ML estimates for real and hypothetical materials.

When Os(0001) on top of Y2SiO5(−111) is calculated with ML-r2SCAN+rVV10 (remark: this method failed a lab check), the interfacial work of separation is 1.27 J/m2.

We ran ML-r2SCAN with HSE06's shift on a-Y0.95Ta0.03Hf0.02O1.54 (remark: a learned potential made the glass; this method failed a lab check) and found that its estimated Tauc gap is 5.16 eV.

When a neutral Co vacancy (V_Co) in MnCoSr14O16 [P4/mmm] (cobalt-rich environment) is calculated with ML-r2SCAN+U, the E_form is 1.15 eV.

We ran ML-DFT-r2SCAN on Zr6Sr3N8 (2-1-11) [P-31m] and found that its workfunction is 2.26 eV.